According to ML-r²SCAN, Ca3Mo on amorphous SiO2 (remark: a learned potential made the glass; this method failed a lab check) has an effective work function of 3.01 eV. At the ML-r²SCAN level, Ag3Hf on amorphous HfSiO4 with 7 O/nm² between them (remark: a learned potential made the glass; this method failed a lab check) shows an effective work function of 4.79 eV. According to ML-r²SCAN, a-HfSiO4 covered by crystalline TaVN2 (remark: a learned potential made the glass; this method failed a lab check) has an effective work function of 3.98 eV. According to ML-r²SCAN, W3Re on amorphous HfO2 (remark: a learned potential made the glass; this method failed a lab check) has an effective work function of 3.90 eV. At the ML-r²SCAN level, a-SiO2 covered by crystalline Ti3Ru (remark: a learned potential made the glass; this method failed a lab check) shows an effective work function of 3.81 eV. At the ML-r²SCAN level, Rh3Zn on amorphous Al2O3 (remark: a learned potential made the glass; this method failed a lab check) shows an effective work function of 4.56 eV. At the ML-r²SCAN level, Cd3Cu on amorphous HfSiO4 (remark: a learned potential made the glass; this method failed a lab check) shows an effective work function of 4.07 eV. According to ML-r²SCAN, a-Al2O3 covered by Ga3Co (remark: a learned potential made the glass; this method failed a lab check) has an effective work function of 3.89 eV. According to ML-r²SCAN, a-ZrO2 covered by crystalline TaWC2, with 4.5 interfacial O atoms per nm² (remark: a learned potential made the glass; this method failed a lab check) has an effective work function of 3.97 eV. At the ML-r²SCAN level, a-SiO2 covered by BeTi (remark: a learned potential made the glass; this method failed a lab check) shows an effective work function of 3.74 eV. According to ML-r²SCAN, a-HfSiO4 covered by Ga3Ta (remark: a learned potential made the glass; this method failed a lab check) has an effective work function of 4.32 eV. At the ML-r²SCAN level, Re3Al on amorphous SiO2 (remark: a learned potential made the glass; this method failed a lab check) shows an effective work function of 4.08 eV.